Approximate values from a learned model (not first-principles results):

Formula; Symmetry; Case; Method; Remark; Result
GaSiTe glass (atomic ratio Ga:Si:Te = 50:19:31); -; -; ML-r²SCAN; a learned potential made the glass; static relative permittivity 19
Sr (001) in contact with C40-type VSi2 (0001); -; -; ML-r2SCAN+rVV10; this method failed a lab check; interface separation energy 1.5 J/m^2
Al–Ge–O glass (26.8 at.% Al, 11 at.% Ge and 62.2 at.% O); -; -; an ML model of a learned potential; -; mass density (ρ) 3.3 g/cm³
LaRu2/α-Ga2O3 (0001) Schottky contact; -; -; ML-r2SCAN with HSE06 band edges; this method failed a lab check; Schottky barrier to the conduction band 0.2 eV
amorphous Mo75Zr25 oxide; -; -; ML-r2SCAN+rVV10; a learned potential made the glass; energy of formation ΔEf -2.6 eV per atom
NiRh2Se4; Fd-3m; Se migration by the interstitial mechanism, path: the easiest; ML-r2SCAN on a learned potential's paths; -; diffusion barrier 0.4 eV
triclinic ZnIn3Al3SnN8; No. 2; -; ML-HSE; -; predicted band gap 2.2 eV
1L HfSe2 on a CoSi2 (111) electrode; -; -; ML-r2SCAN+rVV10; -; unrelaxed W_sep 0.5 J/m^2
trigonal Li2MgSe2; No. 156; -; ML-r2SCAN+rVV10; -; incompressibility 40 GPa
tetragonal YbZn5; No. 139; -; ML-r²SCAN; -; predicted band gap 0.0 eV
MoSi2-type OsAl2 (101)/rhombohedral SrCN2 (01-12) heterostructure; -; -; ML-r2SCAN+rVV10 with HSE06 band edges; -; band offset VBM(OsAl2) − VBM(SrCN2) 2.9 eV
Ag2MnNaO4; C2/c; -; ML-r2SCAN+U; -; incompressibility 68 GPa
Zn4OF6; P42/nmc; (100) surface, from the bulk band edges; ML-HSE; -; VBM depth below vacuum 8.5 eV
junction between Ga0.375In0.625P and AlP0.1875As0.8125 grown on GaSb(001); -; -; ML-HSE06 with spin–orbit coupling; this method failed a lab check; band offset VBM(In0.625Ga0.375P) − VBM(AlAs0.8125P0.1875) 0.1 eV
tetragonal ordered AlSb0.5P0.5; No. 115; -; ML-r²SCAN; -; enthalpy of formation -0.4 eV per atom
spinel MgSc2S4 (100)/cubic Ag3PO4 (110) heterostructure; -; -; ML-r2SCAN+rVV10 with HSE06 band edges; -; band offset VBM(MgSc2S4) − VBM(Ag3PO4) 0.1 eV
orthorhombic Na4GdWO6; No. 43; (103) slab; ML-r2SCAN+rVV10; -; surface energy σ 0.9 J/m^2
orthorhombic YCuGeS4; No. 74; -; ML-r²SCAN; without LO-TO splitting; highest-frequency Γ mode without LO–TO splitting 364 cm-1
AgRhSe2; R-3m; -; ML-HSE; -; predicted band gap 1.0 eV
CuSi glass (atomic ratio Cu:Si = 56:44); -; -; ML-r²SCAN; "a learned potential made the glass; the modulus is about 15% above a fully relaxed glass's"; E-modulus 101 GPa
orthorhombic PbBeS2; No. 26; Be vacancy (V_Be) diffusion, ion charge: 2, path: the easiest; ML-r2SCAN on a learned potential's paths; -; diffusion barrier 1.3 eV
film of Ru3Rh on a-HfO2, interfacial oxygen 4.5 nm⁻²; -; -; ML-r²SCAN; a learned potential made the glass; rigid work of separation 2.1 J/m^2
cubic tin difluoride; No. 225; -; ML-r2SCAN+U; -; electron effective mass m* 0.6 m₀
monoclinic Ba2PdZrO6; No. 14; -; ML-r2SCAN+U and HSE06; -; high-frequency dielectric constant ε∞ 5.4
orthorhombic InAsTe3; No. 36; (010) slab; ML-r²SCAN; -; surface energy σ 0.1 J/m^2
Al (001) in contact with β-NaFeO2-type LiGaO2 (010); -; -; ML-r2SCAN+rVV10 with HSE06 band edges; -; Schottky barrier to the conduction band 0.7 eV
monoclinic LaNbO4 (010)/tetragonal ZnP2 (001) heterostructure; -; -; ML-r2SCAN+rVV10 with HSE06 band edges; -; band offset VBM(LaNbO4) − VBM(ZnP2) -3.1 eV
triclinic C12H12BiI3N2; No. 2; -; ML-r2SCAN+rVV10; -; electron effective mass m* 4 m₀
junction between AgNbO3 and LaScO3 grown on Sr0.5Pb0.5Sn0.5Ti0.5O3(001); -; -; an ML model of a dielectric-dependent hybrid with spin–orbit coupling; this method failed a lab check; band offset CBM(LaScO3) − CBM(AgNbO3) 3.2 eV
cubic Cr3MgO; No. 221; (100) slab; ML-r²SCAN; -; surface energy σ 1.4 J/m^2
rhombohedral LaZn3As3; No. 148; (0001) slab; an ML model of the study of adsorption in HSE06+D4 (starting from r2SCAN+rVV10's structures); -; S* adsorption energy ΔE_ads (hybrid DFT, HSE06+D4) 0.3 eV
trigonal barium zinc niobium oxide; No. 164; O-site N (N_O), Δμ at the growth limit of lowest defect ΔHf; ML-r2SCAN with HSE06 band edges; further charges may be stable; defect formation energy E^f for a mid-gap Fermi level 1.9 eV